Approximate values from a learned model for possibly hypothetical materials (not calculations).

ML-DFT-r2SCAN predicts that RbNaZn2P2 [P-3m1] has an energy separation ΔE to the next valence band of 0.00 eV.